Surrogate-model predictions

1. tetragonal Ti4O5 (100)/hexagonal Co (10-10): ML-r²SCAN+rVV10 work of interfacial separation 3.65 J m⁻²